Properties predicted by machine learning for known or invented materials (not first-principles results)

Formula  Symmetry  Theory  Result
YH2 on ZnO(10-10)  -  ML-r2SCAN  interface energy per unit area -3.59 J/m2
LaB6 on top of InGaAs2(001)  -  ML-r2SCAN  interface energy per unit area 0.83 J/m2
Sc3TaRu4  R-3m, #166  ML-r2SCAN  bare plasma frequency ωpl 5.62 eV
ZrCu2NiBr10  I-42d, #122  ML-r2SCAN+U  formation energy per atom -0.81 eV per atom